Surrogate-model predictions

Within ML-r2SCAN+rVV10, the ErNiSb(110)/hexagonal BN(0001) interface is found to have a work of separation of 0.4 J/m². Within ML-r2SCAN+rVV10, the BaPd(010)/hexagonal CdSe(10-10) interface (remark: this method failed a lab check: work of separation) is found to have a work of separation of 1.4 J/m². Within ML-r2SCAN+rVV10, P63/mmc Ti2GaC(0001) on R-3m Pt2Te3(0001) is found to have a work of separation of 2.6 J/m². Within ML-r2SCAN+rVV10, Ba(110) on VSi2(0001) (C40 structure) (remark: this method has passed no lab check, and failed one on pairs that react) is found to have a work of separation of 1.8 J/m². Within ML-r2SCAN+rVV10, B-ended Ta₂B(001) (CuAl2 type) covered by Tl(0001) (remark: this method has passed no lab check, and failed one on pairs that react) is found to have a work of separation of 1.6 J/m². Within ML-r2SCAN+rVV10, the GaAs(110)/SrAgP(10-10) interface is found to have a work of separation of 0.5 J/m². P4/mmm MnAl(001) on Fm-3m HfN(100) was studied in ML-r2SCAN+rVV10, where its work of separation equals 2.7 J/m². Within ML-r2SCAN+rVV10, I-42d CuGaSe2(110) on Fm-3m AgCl(110) is found to have a work of separation of 0.8 J/m².